According to ML-r²SCAN+rVV10 with HSE06 band edges, an Al4C3(0001)/ZnGa2Se4(100) stack has a valence-band offset (film minus the substrate) of 1.87 eV.

According to ML-DFT (r2SCAN), the (001) facet of ordered Hg0.75Zn0.25Te in #121 has an ionization potential of 5.23 eV.

At the ML-r²SCAN, quasi-harmonic to first order level, Pt6NiCa in #225 shows a direction-averaged linear expansion coefficient α_L(300 K) computed with the r2SCAN functional of 11.1 ×10⁻⁶ K⁻¹.

According to ML-r²SCAN+rVV10 with HSE06 band edges, CuZn(110)/ML SnO (remark: this method failed a lab check) has a Schottky barrier to the conduction band of 1.44 eV.

At the ML-DFT (r2SCAN) level, Zr as a dilute alloying solute in niobium shows an E_sol relative to the pure solute element of 0.41 eV.

According to ML-DFT (r2SCAN), Cs3TeO4I in #12 has a Tr(κ_L)/3 of the isotopically pure material at 300 K (BTE, r2SCAN functional) of 0.41 W m-1 K-1.

According to ML-DFT (r2SCAN), Li2CaP2O7 in R32 has a bulk elastic modulus of 76 GPa.

According to ML-DFT (r2SCAN), Na4Cu5O10 in C2/m has a rigidity modulus of 27.6 GPa.

According to ML-DFT (r2SCAN), the (213) facet of Os8Re2Ti5P5 in #139 has a surface energy σ of 2.42 J/m2.

According to ML-DFT (r2SCAN), Ge(111) contacted by Hf2Si has an interface energy E_int of 0.80 J/m2.

At the ML-DFT (r2SCAN) level, Ru2ZnCd3O9 in #164 shows a hole effective mass of 2.72 m0.

At the ML-DFT (r2SCAN) level, AgBiCo2 in #99 shows an estimated E_g of 0.00 eV.

At the ML-r²SCAN+rVV10 with HSE06 band edges level, monolayer WS2 on Ag(100) (remark: this method failed a lab check) shows a Schottky barrier to the conduction band of 0.49 eV.

At the ML-DFT (r2SCAN) level, Ba3Sb2O5Cl2 in #139 shows an optical permittivity ε_opt of 4.71.

At the ML-DFT (r2SCAN) level, FrClO4 in #141 shows a bulk elastic modulus of 19.2 GPa.

According to ML-r²SCAN and r²SCAN+rVV10, YCsTe2 in #166 has a static dielectric constant κ of 11.6.

According to ML-DFT (r2SCAN), a-Te0.33Sb0.31S0.25Se0.11 (remark: a learned potential made the glass) has a static dielectric constant ε_0 of 33.8.

At the ML-DD-r²SCANH with spin-orbit coupling level, niobium(V) oxide in #92 shows an estimated E_g of 4.44 eV.

According to ML-r²SCAN+rVV10 with HSE06 band edges, a BaSb2O6(11-20)/Ge(100) stack has a valence-band offset (film minus the substrate) of -4.07 eV.

At the ML-DFT (r2SCAN) level, the (001) surface of Hf2MoRu in P4/mmm shows an energy of hydrogen adsorption with the regularized-restored SCAN (r²SCAN) functional of -0.97 eV.

At the ML-DFT (r2SCAN) level, GaN(10-10) contacted by ZrC shows an interface energy E_int of 1.24 J/m2.

At the ML-HSE06 + SOC level, Al0.875Ga0.125As0.3125P0.6875/AlxGa1−xP (x = 0.75) grown on GaP(110) (remark: this method failed a lab check) shows a conduction-band offset (second layer minus the first layer) of 0.11 eV.

At the ML-r²SCAN+rVV10 level, F-43m AlSb(110) on P21/m TiS3(10-1) (remark: this method failed a lab check) shows a W_sep of 0.54 J/m2.

At the ML-r²SCAN+rVV10 with HSE06 band edges level, a CdCl2(0001)/rhombohedral GeTe(11-20) stack shows a valence-band offset (film minus the substrate) of -4.07 eV.

According to ML-r²SCAN+U and HSE06, Bi7CuCo7Mn14YO45 in #2 has a static dielectric constant κ of 22.0.

At the ML-r²SCAN, quasi-harmonic to first order level, CaZnSi in P4/nmm shows a direction-averaged linear expansion coefficient α_L(300 K) computed with the r2SCAN functional of 15.8 ×10⁻⁶ K⁻¹.

According to ML-DFT (r2SCAN), the (110) facet of Pd2RuMo in #139 has a WF of 4.54 eV.

At the ML-r²SCAN+rVV10 with HSE06 band edges level, a CuAu(101) coating on wolframite-structured MgWO4(010) shows a Schottky barrier to the conduction band of 1.23 eV.

At the ML-DFT (r2SCAN) level, Ir2BaSi2 in #139 shows an estimated E_g of 0.00 eV.

At the ML-r²SCAN+U level, V4TiO5 in #2 shows a rigidity modulus of 100 GPa.

At the ML-DFT (r2SCAN) level, NbVMn2 in P4/mmm shows a Drude plasma energy ħΩ_p of 4.82 eV.

According to ML-DFT (r2SCAN), Nb6C5 on CdS(10-10) has an interface energy E_int of 0.72 J/m2.